Estimated by a model fitted to DFT

With ML-estimated HSE06, we obtain for a pair made of In substituting for Hf and an interstitial Be atom in monoclinic hafnium(IV) oxide (space group P2_1/c, monoclinic) a pairing energy (energy released on pairing) for In_{Hf}^0 + Be_{i}^2+ → (In_{Hf}-Be_{i})^2+ of 0.34 eV. Calculations on Be on C's site next to P on Si's site in 4H-SiC (space group P63mc) with ML-predicted HSE06 (remark: shallow levels aren't counted) yield a (1+/0) level relative to the valence band maximum of 0.49 eV.